Rough figures, taken from calculations and perturbed at random

Compound; Space group; Case; Theory; Remark; Result
wurtzite GaN; P63mc; Cd on Ga's site next to a vacancy of N; approximate HSE06 hybrid DFT; -; pairing energy (positive if bound) for Cd(Ga)⁰ + V(N)⁺² ⇌ (Cd(Ga)-V(N))⁺² 1.75 eV
m-hafnium oxide; -; W(Hf)-Hᵢ associate; approximate HSE06 hybrid DFT; -; pairing energy (positive if bound) for Fermi level at the host's own trapped hole's level 0.04 eV
zinc telluride (ZnTe); -; N(Te)-Hᵢ associate; approximate HSE06 hybrid DFT; -; pairing energy (positive if bound) for N(Te)⁻¹ + Hᵢ⁺¹ ⇌ (N(Te)-Hᵢ)⁰ 1.85 eV
β-gallium oxide; -; C(O)-Mg(Ga) associate; approximate HSE06 hybrid DFT; -; pairing energy (positive if bound) for C(O)⁺³ + Mg(Ga)⁻¹ ⇌ (C(O)-Mg(Ga))⁺² 1.24 eV
alpha-quartz silica; -; Mg(Si)-Liᵢ associate; approximate HSE06 hybrid DFT; -; pairing energy (positive if bound) for Mg(Si)⁻¹ + Liᵢ⁺¹ ⇌ (Mg(Si)-Liᵢ)⁰ 1.9 eV
2H-tungsten disulfide; P6₃/mmc, #194; Cl(S)-V(W) associate; approximate HSE06 hybrid DFT; -; pairing energy (positive if bound) for Cl(S)⁺¹ + V(W)⁻² ⇌ (Cl(S)-V(W))⁻¹ 2.48 eV
silicon (Si); -; N(Si)-Se(Si) associate; approximate HSE06 hybrid DFT; -; pairing energy (positive if bound) for neutral defects 2.48 eV
aluminum nitride (AlN); -; S(N)-Nᵢ associate; approximate HSE06 hybrid DFT; -; pairing energy (positive if bound) for S(N)⁺¹ + Nᵢ⁻¹ ⇌ (S(N)-Nᵢ)⁰ 0.76 eV
hafnium silicate (HfSiO₄); I4₁/amd, #141; Ti(Hf)-V(Si) associate; approximate HSE06 hybrid DFT; "the host may rearrange around Ti_Hf–v_Si(-5); Ti_Hf–v_Si(-5) may not be converged; Ti_Hf–v_Si can rearrange into a lower defect; v_Si(-4) may not be converged; v_Si can rearrange into a lower defect"; pairing energy (positive if bound) for n-type limit, E_F = E_c -1.84 eV
4H-silicon carbide; -; N(C)-Ti(Si) associate; approximate HSE06 hybrid DFT; -; pairing energy (positive if bound) for neutral defects 1.69 eV
c-boron nitride; -; C(N)-Si(B) associate; approximate HSE06 hybrid DFT; -; pairing energy (positive if bound) for C(N)⁰ + Si(B)⁺¹ ⇌ (C(N)-Si(B))⁺¹ 0.28 eV